RbTmS2 (P63/mmc) was studied in ML-r2SCAN+rVV10 (remark: without LO-TO splitting), where its highest zone-center phonon equals 299 cm⁻¹.
FeMnYO$_{5}$ (Pbam, No. 55) was studied in ML-r2SCAN+U (remark: without LO-TO splitting), where its highest zone-center phonon equals 742 cm⁻¹.